Within ML-r2SCAN+U, the Cu–Ba antisite pair in Ba2PbCu3O8 (R-3m) (charge: 0) is found to have a formation energy of a close antisite pair of 4.0 eV.
Within ML-r2SCAN meta-GGA, the Pb–Sn antisite pair in SiSn3Pb8O24 (C2/c) (charge: 0) is found to have a formation energy of a close antisite pair of 0.1 eV.
The Co–Cr antisite pair in CrCoTi (Pnma) (charge: 0) was studied in ML-r2SCAN meta-GGA, where its formation energy of a close antisite pair equals 0.3 eV.
Ra and Zn on each other's sites in RaZn3S4 (P-43m) (charge: 0) was studied in ML-r2SCAN meta-GGA, where its formation energy of a close antisite pair equals 2.5 eV.
O and N on each other's sites in Ti16N14O (Ima2) (charge: 0) was studied in ML-r2SCAN meta-GGA, where its formation energy of a close antisite pair equals -0.3 eV.
Zn and Pt on each other's sites in ZnRu3PtO11 (R-3m) (charge: 0) was studied in ML-r2SCAN+U, where its formation energy of a close antisite pair equals 0.8 eV.
Ag and Zn on each other's sites in Ag2ZnSnS4 (I-42m) (charge: 0) was studied in ML-r2SCAN meta-GGA, where its formation energy of a close antisite pair equals 0.3 eV.
The Mo–Mn antisite pair in MoMn2O6 (P2_1) (charge: 0) was studied in ML-r2SCAN+U, where its formation energy of a close antisite pair equals 0.4 eV.